Machine-learning estimates for real and hypothetical materials

[ML-r²SCAN+rVV10] AgAlP2S6 in C2: maximum phonon frequency = 606 cm⁻¹
[ML-r2SCAN] Mg(SeH)F in P212121: maximum phonon frequency = 2707 cm⁻¹
[ML-r²SCAN+U] F7Mn2Mo in P4/n: maximum phonon frequency = 580 cm⁻¹
[ML-r²SCAN+U] As5Bi2Ca10Fe3O30 in P21/c: maximum phonon frequency = 789 cm⁻¹
[ML-r2SCAN] Ac2SnO5 in Pnma: maximum phonon frequency = 691 cm⁻¹
[ML-r2SCAN] hafnium sulfate in R3: maximum phonon frequency = 1375 cm⁻¹
[ML-r2SCAN] Eu3F10K in Fm-3m: maximum phonon frequency = 498 cm⁻¹
[ML-r2SCAN] B16CrI3O11 in P1: maximum phonon frequency = 1595 cm⁻¹
[ML-r²SCAN+rVV10] AgTe2Zn in I-42d: maximum phonon frequency = 183 cm⁻¹
[ML-r2SCAN] Cr4MnS8Zn in F-43m: maximum phonon frequency = 392 cm⁻¹
[ML-r2SCAN] BaN2O7Zn in P21/c: maximum phonon frequency = 1464 cm⁻¹
[ML-r²SCAN+U] F6NiSn in R-3: maximum phonon frequency = 637 cm⁻¹
[ML-r2SCAN] Al32N31Sb in P-43m: maximum phonon frequency = 880 cm⁻¹
[ML-r²SCAN+rVV10] thulium oxyiodide in P4/nmm: maximum phonon frequency = 608 cm⁻¹
[ML-r2SCAN] FeInNb in Pnma: maximum phonon frequency = 270 cm⁻¹
[ML-r2SCAN] B2NbPd in Pnma: maximum phonon frequency = 793 cm⁻¹
[ML-r2SCAN] O5SnTh2 in P21/m: maximum phonon frequency = 699 cm⁻¹
[ML-r²SCAN+rVV10] AgMgI3 in Fm-3m: maximum phonon frequency = 235 cm⁻¹
[ML-r²SCAN+rVV10] K2AgRhBr6 in P-3m1: maximum phonon frequency = 250 cm⁻¹
[ML-r2SCAN] CoGeV in I4/mmm: maximum phonon frequency = 347 cm⁻¹
[ML-r2SCAN] Na6Pb13S28Zr6 in R32: maximum phonon frequency = 344 cm⁻¹
[ML-r²SCAN+rVV10] ordered Cd0.25Hg0.75Te in P-43m: maximum phonon frequency = 154 cm⁻¹
[ML-r²SCAN+U] Hf2MnO7Po in P-1: maximum phonon frequency = 757 cm⁻¹
[ML-r2SCAN] Ga5O12Sc3 in Ia-3d: maximum phonon frequency = 784 cm⁻¹